ML estimates for known or invented materials

ML-r2SCAN gives monoclinic C6InTi4 (C2/m, no. 12) a states at Fermi level of 0.25 per eV per atom.
ML-r2SCAN predicts that Ti10Ga2CoTcIr2 (C2/m) has a states at Fermi level of 0.7 per eV per atom.
ML-r2SCAN gives monoclinic CuGaPd4 (C2, no. 5) a states at Fermi level of 0.35 per eV per atom.
ML-r2SCAN gives orthorhombic Co5Pd6Rh (Cmmm, no. 65) a states at Fermi level of 0.7 per eV per atom.
ML-r2SCAN+rVV10 predicts that orthorhombic PtSb2Sr5 (Pbam, no. 55) has a states at Fermi level of 0.20 per eV per atom.
ML-r2SCAN gives orthorhombic Co2Tc4Ti5 (Cmcm, no. 63) a states at Fermi level of 0.52 per eV per atom.
ML-r2SCAN gives tetragonal GaNi6P (P4/mmm, no. 123) a states at Fermi level of 0.57 per eV per atom.
ML-r2SCAN gives hexagonal As8Co13Mn8 (P-6m2, no. 187) a states at Fermi level of 0.39 per eV per atom.